According to ML-HSE, SrMgCr(PO4)2 (P-1) has a predicted bandgap of 4.14 eV.
According to an ML model of a dielectric-dependent hybrid + SOC, the SrSnO3–Sr0.5Ba0.5HfO3 heterointerface, pseudomorphic on PbHf0.75Sn0.25O3(001) (remark: this method failed a lab check) has a CBM of Ba0.5Sr0.5HfO3 relative to SrSnO3 of 2.07 eV.
According to ML-r2SCAN+rVV10, Ta3Al2C(110) on a Bi2Te2Se(0001) substrate (remark: this method failed a lab check) has a work of separation (WoS) of 1.55 J/m2.
According to ML-r2SCAN+rVV10, Ag2SbSe3 (Pnma, #62) has a rigidity modulus of 12.8 GPa.
According to ML-r2SCAN with HSE06 band edges, O-terminated diamond(111) covered by YGa (remark: this method failed a lab check) has an n-type SBH of 4.14 eV.
At the ML-r2SCAN+rVV10 level, the ZnAl2S4 bilayer (remark: this method failed a lab check) shows a reversible work of separation per unit interface area of 0.449 J/m2.
According to ML-r²SCAN, Ti2CrMnRh2Al2 (P-4m2) has a rigidity modulus of 94 GPa.
According to ML-r2SCAN with HSE06 band edges, S on F's site in LiSbF6 (R-3) (remark: further charges may be stable) has an ε(0/1+) − E_v of 3.67 eV.
At the ML-r²SCAN level, a single copper impurity atom in V (vanadium) (P63/mmc, #194) shows a solution enthalpy referenced to the pure solute element of 0.25 eV.
According to ML-r²SCAN, the ruthenium iridium fluoride RuIrF6 (P312, #149) has a hole mass of 7.6 m₀.
According to ML-r²SCAN, largely disordered W3Ba/a-Al2O3, with 4.5 O/nm² at the interface (remark: a learned potential made the glass; this method failed a lab check) has a gate electrode EWF of 3.04 eV.
At the ML-r²SCAN level, Ag6Re2O8TeSe (P21, #4) shows a static k value of 9.3.
According to ML-r2SCAN+rVV10 with HSE06 band edges, a GdTaO4(010)/ZnSe(110) stack (remark: 4f levels left out) has a VBM of GdTaO4 relative to ZnSe of -2.86 eV.
According to ML-r2SCAN+U, TlPbCuGeO4 (P21/c) has a CBM effective mass of 0.76 m₀.
At the ML-r²SCAN level, amorphous Si28.5Y5.8O65.7 (remark: a learned potential made the glass) shows a formation energy E_f of -3.05 eV/atom.
At the ML-r2SCAN+rVV10 level, amorphous AlGeSbSe (atomic ratio Al:Ge:Sb:Se = 8:27:20:45) (remark: a learned potential made the glass) shows a mass density ρ_m of 4.90 g/cm3.